Learned estimates of DFT results for known or invented materials (not calculations):

## La₂Tl₃ScN₆ [P1]
ML-PBEsol results
total (electronic + ionic) dielectric constant: 33.8

## Mg₂CdTe₃ [Imm2]
ML-r²SCAN results
total (electronic + ionic) dielectric constant: 8.3

## LiBC (lithium borocarbide) [P6₃/mmc]
ML-r²SCAN results
total (electronic + ionic) dielectric constant: 15.0

## YNbO4 [I41/a]
ML-r2SCAN, with HSE06's ε∞ results
total (electronic + ionic) dielectric constant: 18.8

## AgLuP₂S₆ [P2/c]
ML-r2SCAN+rVV10 and PBEsol+U results
total (electronic + ionic) dielectric constant: 10.5

## TlLa(SO4)2 [R-3m]
ML-r²SCAN results
total (electronic + ionic) dielectric constant: 13.3

## La₂FeAlO₆ [P1̄]
ML-r2SCAN+U and HSE06 results
total (electronic + ionic) dielectric constant: 31.4

## NaSb₂(SO₃)₂(OH)·H₂O [P1̄]
ML-r2SCAN and r2SCAN+rVV10 results
total (electronic + ionic) dielectric constant: 11.2

## Cs3K2Li8GaSb6 [P-1]
ML-r2SCAN and r2SCAN+rVV10 results
total (electronic + ionic) dielectric constant: 12.1

## SrCdO2 [P3121]
ML-r²SCAN results
total (electronic + ionic) dielectric constant: 13.0

## Be4NbVN6 [P1]
ML-r²SCAN results
total (electronic + ionic) dielectric constant: 18.1

## Sr₂Ge₇O₁₆ [P4̄b2]
ML-HSE06 results
total (electronic + ionic) dielectric constant: 10.1